Estimates, from a fitted model

Columns: ML-estimated bandgap [eV]; ML-estimated Debye temperature Θ_D [kelvins]; ML-estimated thermal expansion coefficient [10⁻⁶/K]; ML-estimated thermal conductivity [W m⁻¹ K⁻¹]
Al₂.₄N₁.₆C₃, 2.84, 842, 5.1, 35.5
Al₀.₆₄In₀.₁₀₄La₀.₀₂₆B₀.₂₃N, 4.48, 773, 4.7, 6.3
InAlS3, 2.85, 265, 10.4, 1.40
Rb₂Ir(IO₃)₆, 2.27, 208, 27.0, 1.08
RuSi₄, 0.65, 577, 8.2, 10.4
CsIn₂AgS₄, 2.24, 186, 13.9, 0.77
K3In3Ge7Se20, 2.20, 178, 14.4, 0.68
MnBiTeO, 0.58, 160, 14.9, 2.09
AgFeCuV₂O₈, 1.70, 367, 6.5, 1.58
ordered Al₀.₈In₀.₂P, 2.41, 451, 3.9, 17.5
SrCeCuS₃, 1.89, 283, 13.3, 1.22
Fe₂GeSe₄, 0.58, 217, 15.0, 2.11
Ga₀.₇₃Y₀.₂₇N, 3.16, 503, 5.6, 8.6
AgAlPdSe₃, 1.26, 188, 10.0, 0.70
MgSr₂P₂O₈, 7.22, 473, 12.4, 1.73
Cs2NaAu0.25Er0.75Cl6, 3.18, 178, 31.9, 0.61